Surrogate-model predictions

* monoclinic ZrO2, Be_Zr substitutional defect next to one Sr atom in place of a host Zr atom: ML-estimated HSE06 (remark: shallow levels aren't counted) thermodynamic charge transition level (-2/-4) from the valence band 2.29 eV
* cubic BN, Cl_N substitutional defect directly beside substitutional Sb on the B site: ML-predicted HSE06 (remark: shallow levels aren't counted) thermodynamic charge transition level (+4/+2) from the valence band 2.16 eV